Zn$_{9}$Ge$_{8}$Ta$_{2}$O$_{30}$ (space group R-3)
functional: ML-DFT-r2SCAN
static ε$_{r}$: 18.7

AcO3Y (space group P63/m)
functional: ML-DFT-r2SCAN
static ε$_{r}$: 15.5

NaBa$_{3}$SbO$_{6}$ (space group R-3c)
functional: ML-DFT-r2SCAN
static ε$_{r}$: 13.5

LiMoO$_{6}$As (space group P2$_{1}$/c)
functional: ML-DFT-r2SCAN
static ε$_{r}$: 11.6

Y$_{2}$Hf$_{3}$N$_{6}$ (space group C2/m)
functional: ML-DFT-r2SCAN
static ε$_{r}$: 76

TiScLaSrO$_{6}$ (space group P2$_{1}$)
functional: ML-DFT-r2SCAN
static ε$_{r}$: 46.9

LiCsCl$_{2}$ (space group Cmcm)
functional: ML-r2SCAN and r2SCAN+rVV10
static ε$_{r}$: 6.01

Zn4GeSiS4 (space group R3m)
functional: ML-r2SCAN and PBEsol
static ε$_{r}$: 10.7

C$_{4}$H$_{7}$GaO$_{8}$ (space group Ibam)
functional: ML-DFT-r2SCAN
static ε$_{r}$: 4.53

Ag2V2O7 (space group C2/m)
functional: ML-r2SCAN and HSE06
static ε$_{r}$: 13.1

V$_{2}$ZnF$_{12}$ (space group Pmn2$_{1}$)
functional: ML-r2SCAN and r2SCAN+rVV10
static ε$_{r}$: 6.17

VNb$_{3}$K$_{2}$O$_{11}$ (space group P1)
functional: ML-DFT-r2SCAN
static ε$_{r}$: 40.4